{"compound": "In0.1875Ga0.8125As0.0625Sb0.9375/Al0.1875Ga0.8125Sb heterojunction grown on InP(001)", "method": "ML-HSE06 + SOC", "remark": "this method failed a lab check", "hole barrier from the first layer into the second [eV]": 0.12}